Q: What does an ML model of the study of adsorption in HSE06+D4 (starting from r2SCAN+rVV10's structures) give for the (103) face of TiInSn$_2$TeS$_5$ (P4mm, tetragonal)?
A: The adsorption energy of H by HSE06+D4 is -0.31 eV.

Task: estimate the ML-RPBE result for the (311) surface of Zr3Pt4Sb4 (P-43m).
Answer: adsorption energy of OOH by RPBE 2.31 eV

Q: What does ML-r2SCAN meta-GGA give for the (411) face of Th$_4$Ru$_3$ (I$\bar{4}$3d, cubic)?
A: The adsorption energy of CO by r2SCAN is -2.66 eV.

Q: What does ML-RPBE give for the (10$\bar{1}$1) face of EuYHf$_8$C$_3$N$_7$ (R3m, rhombohedral)?
A: The adsorption energy of C by RPBE is 2.57 eV.

Q: What does ML-RPBE give for the (001) face of Ru$_3$SnSi (P4/mbm, tetragonal)?
A: The adsorption energy of H by RPBE is -0.31 eV.

Q: What does an ML model of the study of adsorption in HSE06+D4 (starting from r2SCAN's structures) give for the (0001) face of CaMnCr$_3$AsO$_{12}$ (R$\bar{3}$m, rhombohedral)?
A: The adsorption energy of H by HSE06+D4 is -1.66 eV.

Task: estimate the ML-r2SCAN meta-GGA result for the (01$\bar{1}$2) face of RhCu (R$\bar{3}$m, rhombohedral).
Answer: adsorption energy of S by r2SCAN -2.16 eV

Task: estimate the ML-RPBE result for the (010) face of TiAgHfS$_3$ (Cmcm, orthorhombic).
Answer: adsorption energy of O by RPBE 0.14 eV

Task: estimate the ML model of the study of adsorption in HSE06+D4 (starting from r2SCAN+rVV10's structures) result for the (201) face of In$_2$Ni$_6$TeOs$_3$ (Pmm2, orthorhombic).
Answer: adsorption energy of S by HSE06+D4 -1.97 eV

Task: estimate the ML model of the study of adsorption in HSE06+D4 (starting from r2SCAN's structures) result for the (102) surface of TiIrAl2 (P4/mmm).
Answer: adsorption energy of S by HSE06+D4 -3.06 eV

Q: What does ML-RPBE give for the (110) face of pyrochlore Gd$_2$Mn$_2$O$_7$?
A: The adsorption energy of Cl by RPBE is -0.69 eV.

Task: estimate the ML-RPBE result for the (130) face of Zr$_4$SnC$_2$ (Cmcm, orthorhombic).
Answer: adsorption energy of H by RPBE -1.22 eV

Task: estimate the ML-r2SCAN meta-GGA result for the (001) face of Zr$_2$V$_2$C$_3$ (C2/m, monoclinic).
Answer: adsorption energy of H by r2SCAN -1.42 eV

Task: estimate the ML-r2SCAN meta-GGA result for the (010) face of Li$_6$Co$_4$H$_9$Ir$_3$Rh$_2$ (Immm, orthorhombic).
Answer: adsorption energy of NH3 by r2SCAN -0.81 eV

Q: What does ML-BEEF-vdW, on RPBE's structures give for the (001) surface of HfZnAs (I4/mmm)?
A: The adsorption energy of O by BEEF-vdW is -0.24 eV.

Q: What does ML-BEEF-vdW, on RPBE's structures give for the (112) face of LiFe$_2$P$_2$ (I4/mmm, tetragonal)?
A: The adsorption energy of O by BEEF-vdW is -0.27 eV.

Task: estimate the ML model of the study of adsorption in HSE06 (starting from r2SCAN+rVV10's structures) result for the (11$\bar{2}$1) face of Sr$_2$Au$_3$In$_6$ (P$\bar{6}$2m, hexagonal).
Answer: adsorption energy of O by HSE06 -0.24 eV

Q: What does an ML model of the study of adsorption in HSE06+D4 (starting from r2SCAN's structures) give for the (01$\bar{1}$2) face of NdGa$_2$ (R$\bar{3}$c, rhombohedral)?
A: The adsorption energy of CO by HSE06+D4 is -1.33 eV.

Q: What does ML-r2SCAN meta-GGA give for the (114) face of HfCu$_4$Zn$_3$ (I4/mmm, tetragonal)?
A: The adsorption energy of O by r2SCAN is -1.98 eV.

Task: estimate the ML-RPBE result for the (100) face of Sc$_5$CP$_2$ (Pbam, orthorhombic).
Answer: adsorption energy of H by RPBE -1.14 eV

Q: What does ML-RPBE give for a (100) slab of tetragonal BaLaTl₂ (P4/mmm)?
A: The adsorption energy of H by RPBE is -0.42 eV.

Q: What does ML-RPBE give for the (010) face of BaSrOCl$_2$ (C2/m, monoclinic)?
A: The adsorption energy of OH by RPBE is 1.00 eV.

Task: estimate the ML-RPBE result for the (110) face of Y$_2$Pd$_6$P (Fm$\bar{3}$m, cubic).
Answer: adsorption energy of Cl by RPBE -1.83 eV

Q: What does an ML model of the study of adsorption in HSE06+D4 (starting from r2SCAN+rVV10's structures) give for the (201) face of Zr$_4$Ga$_2$S (C2/m, monoclinic)?
A: The adsorption energy of CO by HSE06+D4 is -3.04 eV.